Pnma Cs2S(100) on P21/m TiS3(001) by ML-r2SCAN+rVV10 with HSE06 band edges → valence offset (film less substrate) 0.4 eV
P63/mmc YCuO2(10-10) on I-42d AgInS2(101) by ML-r2SCAN+rVV10 with HSE06 band edges → valence offset (film less substrate) -0.4 eV
orthorhombic AlInN2 (010) [wurtzite (10-10)] on top of CaFe2O4-type SrIn2O4 (001) by ML-r2SCAN+rVV10 with HSE06 band edges → valence offset (film less substrate) 1.3 eV
cubic BaF2 (110) on top of CaFe2O4-type SrIn2O4 (001) by ML-r2SCAN+rVV10 with HSE06 band edges → valence offset (film less substrate) -2.9 eV
orthorhombic PtO2 (110) on top of monoclinic Li3TaO4 (001) by ML-r2SCAN+rVV10 with HSE06 band edges → valence offset (film less substrate) 1.1 eV
rhombohedral CrCl3 (0001) on top of cubic KZnF3 (100) by ML-r2SCAN+rVV10 with HSE06 band edges → valence offset (film less substrate) -0.7 eV
orthorhombic BaCu2Se2 (001) on top of cuprite Cu2O (110), lattice match 2 by ML-r2SCAN+rVV10 with HSE06 band edges → valence offset (film less substrate) 0.4 eV
Fm-3m CaTe(100) on I4/mmm BaO2(001) by ML-r2SCAN+rVV10 with HSE06 band edges → valence offset (film less substrate) 2.0 eV
P21/c Bi2O3(010) on I41/amd CaCrO4(100) by ML-r2SCAN+rVV10 with HSE06 band edges → valence offset (film less substrate) 2.0 eV
antifluorite K2S (110) on top of orthorhombic YF3 (010) by ML-r2SCAN+rVV10 with HSE06 band edges → valence offset (film less substrate) 5.0 eV
P-3m1 Rb2PtC2(10-10) on Pnma NaMgF3(010) by ML-r2SCAN+rVV10 with HSE06 band edges → valence offset (film less substrate) 6.5 eV
P-3m1 Nd2O3(01-11) on I-42d CuInSe2(110) by ML-r2SCAN+rVV10 with HSE06 band edges (remark: 4f levels left out) → valence offset (film less substrate) -2.1 eV
hexagonal PbI2 (0001) [4H polytype] on top of rhombohedral ZrCl2 (0001) by ML-r2SCAN+rVV10 with HSE06 band edges → valence offset (film less substrate) -2.0 eV
F-43m CdS(110) on Fm-3m ThO2(110) by ML-r2SCAN+rVV10 with HSE06 band edges → valence offset (film less substrate) 1.3 eV
grossite CaAl4O7 (100) on top of monoclinic TaON (11-1) by ML-r2SCAN+rVV10 with HSE06 band edges → valence offset (film less substrate) -1.1 eV
cubic TiCoSb (110) on top of cubic GaP (110) by ML-r2SCAN+rVV10 with HSE06 band edges → valence offset (film less substrate) 0.3 eV
I213 Hg3S2Cl2(100) on Pnma Sb2S3(100) by ML-r2SCAN+rVV10 with HSE06 band edges → valence offset (film less substrate) -1.2 eV
cubic Cu3TaSe4 (110) on top of hexagonal ZnO (11-20) by ML-r2SCAN+rVV10 with HSE06 band edges → valence offset (film less substrate) 1.5 eV
zircon-type ZrSiO4 (100) on top of half-Heusler HoNiSb (110) by ML-r2SCAN+rVV10 with HSE06 band edges (remark: 4f levels left out) → valence offset (film less substrate) -4.7 eV
Pmc21 AlInN2(010) [wurtzite (10-10)] on P-43m Cu3NbSe4(110) by ML-r2SCAN+rVV10 with HSE06 band edges → valence offset (film less substrate) -0.6 eV
hexagonal AgCoO2 (10-12) on top of tetragonal ZrO2 (001) by ML-r2SCAN+rVV10 with HSE06 band edges → valence offset (film less substrate) 2.0 eV
P42/mnm GeO2(110) on P21/c Ba2Bi2O5(100) by ML-r2SCAN+rVV10 with HSE06 band edges → valence offset (film less substrate) -1.6 eV
monoclinic Sc2Si2O7 (110) on top of hexagonal BaNiO3 (10-10) by ML-r2SCAN+rVV10 with HSE06 band edges → valence offset (film less substrate) -0.4 eV
cubic CdTe (111)B on top of cubic KMgF3 (110) by ML-r2SCAN+rVV10 with HSE06 band edges → valence offset (film less substrate) 5.3 eV
orthorhombic BaSiO3 (001) on top of cubic Ge (111) by ML-r2SCAN+rVV10 with HSE06 band edges → valence offset (film less substrate) -4.0 eV
palmierite-type Ba3V2O8 (01-12) on top of rhombohedral RbTbS2 (10-11) by ML-r2SCAN+rVV10 with HSE06 band edges (remark: 4f levels left out) → valence offset (film less substrate) -1.9 eV
orthorhombic Sr3Sn2O7 (100) on top of cubic TiNiSn (110) by ML-r2SCAN+rVV10 with HSE06 band edges → valence offset (film less substrate) -3.5 eV
Pmc21 AlInN2(010) [wurtzite (10-10)] on P63mc ZnO(0001)B, fit 2 by ML-r2SCAN+rVV10 with HSE06 band edges → valence offset (film less substrate) 0.8 eV
tetragonal TeO2 (101) on top of monoclinic La2Si2O7 (001) by ML-r2SCAN+rVV10 with HSE06 band edges → valence offset (film less substrate) 0.6 eV
C2/m BiSe2(10-1) on P42/mnm SnO2(100) by ML-r2SCAN+rVV10 with HSE06 band edges → valence offset (film less substrate) 2.9 eV
orthorhombic AlInN2 (010) [wurtzite (10-10)] on top of 6H SiC (10-10) by ML-r2SCAN+rVV10 with HSE06 band edges → valence offset (film less substrate) -0.7 eV
rhombohedral ZnPdF6 (01-12) on top of hexagonal SrCuAs (10-12) by ML-r2SCAN+rVV10 with HSE06 band edges → valence offset (film less substrate) -3.3 eV